{"compound": "orthorhombic GeCdTe2", "space_group": "Pmn2_1, No. 31", "method": "ML-r2SCAN+rVV10 and r2SCAN", "largest shear thickness coupling k2 [%]": 4}
{"compound": "tetragonal Ti3ZnO", "space_group": "I-42m, No. 121", "method": "ML-r2SCAN+rVV10", "reflectance (633 nm) [%]": 54}
{"compound": "monoclinic BaCa2F6", "space_group": "C2/m, No. 12", "method": "ML-r2SCAN shifted to the HSE06 gap", "refractive index at long wavelengths": 1.41}
{"compound": "monoclinic SrCaPtS3", "space_group": "C2/m, No. 12", "method": "ML-r²SCAN", "electron density of states mass [m_e]": 1.1}